# Output of a DFT surrogate for possibly hypothetical materials (not calculations)

## glassy Sn21.1Ge6.7W4.2O68.1
ML-r2SCAN meta-GGA results
remark: a learned potential made the glass
static dielectric constant: 12.9

## glassy Mg21Al10.1Zr5.5Sn5.5O58
ML-r2SCAN meta-GGA results
remark: a learned potential made the glass
static dielectric constant: 12.4

## glassy magnesium-germanium-arsenic-selenium (51 at.% Mg, 25 at.% Ge, 14 at.% As and 10 at.% Se)
ML-r2SCAN meta-GGA results
remark: a learned potential made the glass
static dielectric constant: 15.5

## glassy tin-sulfur (16 at.% Sn and 84 at.% S)
ML-r2SCAN meta-GGA results
remark: a learned potential made the glass
static dielectric constant: 7.8

## glassy B23.1Si16.7O44.6N15.7
ML-r2SCAN meta-GGA results
remark: a learned potential made the glass
static dielectric constant: 4.19

## amorphous Hf57Nb21Ti17Ni5 oxide
ML-r2SCAN meta-GGA results
remark: a learned potential made the glass
static dielectric constant: 21.2

## glassy Zr21.9Ga8.7Ti4.2O65.2
ML-r2SCAN meta-GGA results
remark: a learned potential made the glass
static dielectric constant: 21.0

## glassy Sn25.8Si4.5Zn4.5O65.2
ML-r2SCAN meta-GGA results
remark: a learned potential made the glass
static dielectric constant: 13.3

## amorphous Li76Sn19Sc5 oxide
ML-r2SCAN meta-GGA results
remark: a learned potential made the glass
static dielectric constant: 11.0

## glassy B24.3Si7.9Ti5.2O62.6
ML-r2SCAN meta-GGA results
remark: a learned potential made the glass
static dielectric constant: 4.67

## amorphous Nb42Ta35Ti23 oxide
ML-r2SCAN meta-GGA results
remark: a learned potential made the glass
static dielectric constant: 23.1

## glassy Al23.8Hf7.7La6.9O61.5
ML-r2SCAN meta-GGA results
remark: a learned potential made the glass
static dielectric constant: 13.8